A machine-learned model estimated all of the following values to approximate the stated functional; they are not calculations or measurements. Some random noise has been added.

The ML-HSE06 number for the association energy (energy released on pairing, with all species neutral) of the B_Ga substitutional defect and one Sr atom in place of a host Ga atom in adjacent positions in the zinc-blende GaAs lattice is 0.6 eV.
At the ML-r2SCAN level, the interface segregation energy for Ti at an interstitial site at the buried interface of ZrNi2Ga (relaxed from COD 1522464)-covered Ge(110) (remark: an idealized interface) is about -3.0 eV.
Modelling Al-ended 211 MAX-type Ti2AlN(0001) covered first with 4.0e14 Zr atoms per square centimetre and then with Cu3Au(111) (remark: this method has passed no lab check, and failed one on pairs that react) with ML-r2SCAN+rVV10, one finds that the separation energy per unit area (after relaxation, impurity kept on the side that minimizes the energy) is about 3.1 J/m2.
With exchange and correlation described by ML-HSE06, the incremental interstitial binding energy for one Ag atom in an interstitial position trapped by a vacancy whose nearest neighbours include four N in silicon (remark: all defects neutral) is 1.6 eV.
[ML-r2SCAN] The relaxed separation energy per unit area for Cu(111) deposited over 1.0e15 atoms/cm² of Cl on molybdite-type MoO3(100) (remark: not checked against measurements) is 0.2 J/m².
Note that the ML-r2SCAN+rVV10 relaxed separation work (lower of the values for leaving the impurity on the film or on the substrate) for the TiN(001)/N-ended Ta2N(-12-11) (ε-Fe2N structure) boundary decorated with Cl at a coverage of 1/2 ML (remark: this method has passed no lab check, and failed one on pairs that react) is 1.14 J/m2.
ML-HSE06 | vanadium at a site normally held by Ge and N at a site normally held by Ge in adjacent positions in the SiGe, ordered as zinc blende (the real alloy is random) lattice | neutral-state binding energy | 1.24 eV
For the amorphous Ca0.8Ge0.2O1.2/SiGe(001) heterointerface hosting a substitutional P atom (remark: an idealized interface; a learned potential made the glass), the segregation energy (negative when the best interface site is more stable than a site inside the semiconductor) at the ML-r2SCAN level of theory is -0.3 eV.
As for the C-on-Si substitution at the plane of contact between Nb and Si(110) (remark: an idealized interface), the interfacial dopant segregation energy with ML-r2SCAN comes out at -1.31 eV.
The ML-r2SCAN value of the dopant segregation energy (positive if the dopant prefers the semiconductor interior to every interface site) for S at an interstitial site located at the Si(110)/Pt2Sn3 boundary (remark: an idealized interface) is about -3.65 eV.
Here the defect binding energy (pair and separate parts all uncharged, positive means bound) for a complex of Ta at a site normally held by Ga and one Hf atom in an interstitial position at nearest-neighbour separation in GaAs (F-43m) is given by ML-HSE06 as 1.45 eV.
When an interstitial Ta atom added to the Ge4V complex in Si (Fd-3m) (remark: all defects neutral) is treated with ML-HSE06, the interstitial-to-cluster binding energy is 2.4 eV.
ML-HSE06 puts the neutral-state binding energy for the first-neighbour pair formed by one Ru atom in an interstitial position and substitutional Y on the B site in BAs at about 1.9 eV.
Within the ML-r2SCAN+rVV10 approximation, the separation energy per unit area (after relaxation, impurity kept on the side that minimizes the energy) for the Al(111)/HfSi2(111) (C49 structure) stack with O at a dose of 4.4e14 cm^-2 between the layers (remark: this method has passed no lab check, and failed one on pairs that react) takes the value 1.7 J/m².
As for Au(111) on Re-ended ReB2(0001) (rhenium diboride structure) with 0.86 ML of F between them (remark: this method has passed no lab check, and failed one on pairs that react), the relaxed work of adhesion with ML-r2SCAN+rVV10 comes out at 0.37 J/m².
At the ML-r2SCAN level, the bulk-to-interface transfer energy (dopant energy at the best interface site minus that in the semiconductor) for the Be_Si substitutional defect at an interface site in the amorphous Ti0.6Zn0.4O1.6/SiGe(001) stack (remark: an idealized interface; a learned potential made the glass) is -1.4 eV.
